# ML estimates for materials that may not exist

[ML-r2SCAN+U] rhombohedral CoCO3 in R-3c, rhombohedral, calculated at 300 K: isotopically pure lattice thermal conductivity = 11.2 W/(m K)
[ML-r2SCAN+rVV10] orthorhombic Sr2ZnSbP in Cmc2_1, orthorhombic: isotopically pure average lattice thermal conductivity at 300 K (r2SCAN, BTE) = 2.13 W/(m K)
[ML-r²SCAN] cubic CaZn3O4 in Pm-3m, cubic, temperature: 300: isotopically pure average lattice thermal conductivity at 300 K (r2SCAN, BTE) = 4.6 W/(m K)
[ML-r²SCAN] hexagonal Cs3Lu3HfO8 in P6_3/m, hexagonal, temperature: 300: isotopically pure average lattice thermal conductivity at 300 K (r2SCAN, BTE) = 3.9 W/(m K)
[ML-r²SCAN] KLaP2S6 in P1, at 300 K: isotopically pure lattice thermal conductivity = 0.90 W/(m K)
[ML-r2SCAN+U] RbMgCl3 in P63/mmc, at 300 K: isotopically pure lattice thermal conductivity = 1.19 W/(m K)
[ML-r²SCAN] tetragonal Ra2SrIn2O6 in I4/mmm, tetragonal, calculated at 300 K: isotopically pure lattice thermal conductivity = 2.44 W/(m K)
[ML-r2SCAN+rVV10] tetragonal Cs2ZrI5Br in I4mm, tetragonal, calculated at 300 K: isotopically pure lattice thermal conductivity = 0.317 W/(m K)
[ML-r²SCAN] orthorhombic SrCaAgF5 in Pnma, orthorhombic, calculated at 300 K: isotopically pure lattice thermal conductivity = 1.37 W/(m K)
[ML-r²SCAN] Ca3(AsO4)2 in R-3c: isotopically pure average lattice thermal conductivity at 300 K (r2SCAN, BTE) = 1.44 W/(m K)
[ML-r2SCAN+U] monoclinic FeAlO(PO4) in P2_1/c, monoclinic, calculated at 300 K: isotopically pure lattice thermal conductivity = 6.3 W/(m K)
[ML-r2SCAN+U] orthorhombic KV4O10 in Pma2, orthorhombic, calculated at 300 K: isotopically pure lattice thermal conductivity = 1.44 W/(m K)
[ML-r2SCAN+rVV10] monoclinic Sb4Te15P6 in P2_1/c, monoclinic, temperature: 300: isotopically pure average lattice thermal conductivity at 300 K (r2SCAN, BTE) = 0.55 W/(m K)
[ML-r2SCAN+rVV10] orthorhombic TmTh2Pt2AgSn3 in Imm2, orthorhombic, temperature: 300: isotopically pure average lattice thermal conductivity at 300 K (r2SCAN, BTE) = 3.7 W/(m K)
[ML-r2SCAN+rVV10] Ba3YIn2AsN4 in P63/mmc: isotopically pure average lattice thermal conductivity at 300 K (r2SCAN, BTE) = 3.13 W/(m K)
[ML-r²SCAN] Lu3BaO6 in P-1, at 300 K: isotopically pure lattice thermal conductivity = 3.7 W/(m K)
[ML-r²SCAN] orthorhombic CoAl2O4 in Ama2, orthorhombic: isotopically pure average lattice thermal conductivity at 300 K (r2SCAN, BTE) = 18.3 W/(m K)
[ML-r²SCAN] orthorhombic CaMnSiS4 in Ama2, orthorhombic, calculated at 300 K: isotopically pure lattice thermal conductivity = 1.17 W/(m K)
[ML-r2SCAN+rVV10] monoclinic AgIn2AsS2 in Cc, monoclinic, temperature: 300: isotopically pure average lattice thermal conductivity at 300 K (r2SCAN, BTE) = 1.11 W/(m K)
[ML-r²SCAN] CsCaMg2As3 in Pbcm, at 300 K: isotopically pure lattice thermal conductivity = 1.79 W/(m K)
[ML-r²SCAN] monoclinic ZnInSiN3 in P2_1, monoclinic, temperature: 300: isotopically pure average lattice thermal conductivity at 300 K (r2SCAN, BTE) = 36 W/(m K)
[ML-r2SCAN+rVV10] trigonal Np2H2I3Cl in P3m1, trigonal, calculated at 300 K: isotopically pure lattice thermal conductivity = 3.4 W/(m K)
[ML-r²SCAN] rhombohedral TlGdSeS in R3m, rhombohedral, calculated at 300 K: isotopically pure lattice thermal conductivity = 1.46 W/(m K)
[ML-r²SCAN] monoclinic La2NaP2O in C2/m, monoclinic, calculated at 300 K: isotopically pure lattice thermal conductivity = 3.07 W/(m K)